ML estimates for possibly hypothetical materials.

CaPd$_{3}$Zn$_{2}$ (P6$_{3}$/mmc, hexagonal) / ML-DFT-r2SCAN / G: 40.3 GPa
LaYO$_{3}$(110) with a CuAl(001) overlayer / ML-r²SCAN+rVV10 with HSE06 band edges (remark: this method failed a lab check) / electron barrier height: 2.52 eV
AgGaS$_{2}$Se$_{6}$ (Pbca, orthorhombic) / ML-r²SCAN+rVV10 / G: 9.4 GPa
HfPd$_{3}$/AlGaSb$_{2}$(110) Schottky contact / ML-DFT-r2SCAN / interfacial energy σ: 0.75 J m⁻²
Rb$_{3}$Ce$_{3}$NpS$_{8}$ (R-3m, rhombohedral) / ML-r²SCAN+rVV10 / G: 21.1 GPa
AgMg(110) on SrF2(111) (fluorite structure) / ML-r²SCAN+rVV10 with HSE06 band edges / electron barrier height: 2.28 eV
crystalline V$_{3}$Pt on a-HfO$_{2}$ / ML-DFT-r2SCAN (remark: a learned potential made the glass) / unrelaxed work of separation: 3.53 J m⁻²
interface of InAs$_{0.1875}$P$_{0.4375}$Sb$_{0.375}$ with GaSb, (001) orientation, at the in-plane lattice constant of GaSb / ML-HSE06+SOC (remark: this method failed a lab check) / CBO (GaSb relative to InAs$_{0.1875}$P$_{0.4375}$Sb$_{0.375}$): 0.54 eV
Ir3Be on amorphous Al2O3 / ML-DFT-r2SCAN (remark: a learned potential made the glass; this method failed a lab check) / effective work function: 4.73 eV
Ba$_{3}$OSe$_{2}$ (P-3m1, trigonal) / ML-r²SCAN and r²SCAN+rVV10 / static dielectric constant κ: 20.2
Ni2RhPt (I4/mmm), neutral Ni vacancy, Ni-rich / ML-DFT-r2SCAN / formation enthalpy: 1.32 eV
amorphous B35Ge16Te39Se10 / ML-r²SCAN+rVV10 (remark: a learned potential made the glass) / formation energy per atom (E$_{form}$): 0.02 eV per atom
Ta (P63/mmc), dilute Ti solute / ML-DFT-r2SCAN / ΔH$_{sol}$ (elemental solute reference): 0.04 eV
Pt$_{2}$Ge(11-21) with a PbTe(111) overlayer / ML-r²SCAN+rVV10 (remark: this method failed a lab check) / work of separation: 1.19 J m⁻²
WSe$_{2}$(0001) with a Ti$_{3}$O(0001) overlayer / ML-r²SCAN+rVV10 (remark: this method failed a lab check) / work of separation: 1.54 J m⁻²
interface of Zn$_{0.125}$Cd$_{0.875}$S$_{0.125}$Se$_{0.875}$ with Zn$_{0.375}$Cd$_{0.125}$Mg$_{0.5}$Se, (001) orientation, at the in-plane lattice constant of InP / ML-HSE06+SOC (remark: this method failed a lab check) / VBO (Zn$_{0.125}$Cd$_{0.875}$S$_{0.125}$Se$_{0.875}$ relative to Zn$_{0.375}$Cd$_{0.125}$Mg$_{0.5}$Se): 0.37 eV
non-crystalline TiBN (atomic ratio Ti:B:N = 6:80:14, ρ = 1.928 g/cm³) / ML-r²SCAN+rVV10 (remark: a learned potential made the glass) / E: 198 GPa
ZrSiO$_{4}$(100) with a CuInS$_{2}$(110) overlayer / ML-r²SCAN+rVV10 (remark: this method failed a lab check) / work of separation: 0.77 J m⁻²
Zn(0001) on VN(110) (rock salt structure) / ML-r²SCAN+rVV10 (remark: this method failed a lab check) / work of separation: 2.01 J m⁻²
non-crystalline GeAsSeS (atomic ratio Ge:As:Se:S = 18:18:29:35) / ML-DFT-HSE06 (remark: a learned potential made the glass) / predicted E$_{g}$ excluding tail states: 2.65 eV
amorphous Zn85Al8N4W3 oxide / ML-r²SCAN with HSE06's shift (remark: a learned potential made the glass; this method failed a lab check) / predicted optical band gap E$_{g}$ from the Tauc plot: 2.70 eV
AgCuMgSiSe$_{4}$ (I-4, tetragonal), Br$_{Se}$ / ML-DD-RSH-CAM (remark: further charges may be stable) / transition level ε(+1/0) measured from the VBM: 2.24 eV
amorphous SiO2/HfO2 with an oxide layer of 75% Pm and 25% Ti / ML-DFT-r2SCAN (remark: a learned potential made the glass; this method failed a lab check; the HfO2 is largely crystalline) / change in threshold voltage: -0.407 V
CaYAgHgO4 (P2/m) / ML-DFT-r2SCAN / static dielectric constant κ: 9.6